aluminum-arsenic-antimony glass (50 at.% Al, 44 at.% As and 6 at.% Sb) was studied in ML-r2SCAN+rVV10 (remark: a learned potential made the glass), where its modulus of elasticity equals 65 GPa.
Ta₁₉.₄Bi₇.₅Ti₄.₄O₆₈.₇ glass was studied in ML-r2SCAN with HSE06's shift (remark: a learned potential made the glass; this method failed a lab check), where its estimated Eg (Tauc) equals 4.20 eV.
cubic Co₂MnSi(110) deposited on tetragonal CuGaSe₂(110) was studied in ML-r2SCAN+rVV10 (remark: this method failed a lab check), where its work of interfacial separation equals 1.81 J/m^2.
Within ML-HSE06 + spin-orbit coupling, the Ge₁₋ₓSnₓ (x = 0.125)/Si₁₋ₓGeₓ (x = 0.4375) heterojunction, pseudomorphic on Si₀.₈₇₅Sn₀.₁₂₅(001) (remark: this method failed a lab check) is found to have an Ec(Si₀.₅₆₂₅Ge₀.₄₃₇₅) - Ec(Ge₀.₈₇₅Sn₀.₁₂₅) of -0.19 eV.
Within ML-r2SCAN meta-GGA, Si₂₅.₄Sr₁₁.₉O₆₂.₇ glass (remark: a learned potential made the glass) is found to have a per-atom formation energy of -3.06 eV atom⁻¹.
Within ML-r2SCAN+rVV10, cubic TmAu(110) deposited on cubic BN(110) (remark: this method failed a lab check) is found to have a work of interfacial separation of 1.69 J/m^2.
Si on B's site in BP [P63mc] was studied in ML-HSE06 hybrid DFT (remark: further charges may be stable), where its (+1/0) CTL above the VBM equals 1.66 eV.
Within an ML model of a dielectric-dependent hybrid + spin-orbit coupling, the β-(AlₓGa₁₋ₓ)₂O₃ (x = 0.25)/β-(AlₓGa₁₋ₓ)₂O₃ (x = 0.625) heterojunction, pseudomorphic on β-Al₀.₇₅In₀.₅Ga₀.₇₅O₃(010) (remark: this method failed a lab check) is found to have an Ec(β-Al₁.₂₅Ga₀.₇₅O₃) - Ec(β-Al₀.₅Ga₁.₅O₃) of 0.77 eV.